Machine-learning estimates, not calculations

According to estimated r²SCAN+rVV10, Pnma Cr$_3$C(001) grown on Pm$\bar{3}$m YAg(100) has a work of separation W$_{sep}$ of 3.6 J/m2.
According to estimated r²SCAN+rVV10, C2/m TaAs$_2$(20$\bar{1}$) grown on P6/mmm TaB$_2$(10$\bar{1}$1) has a work of separation W$_{sep}$ of 1.9 J/m2.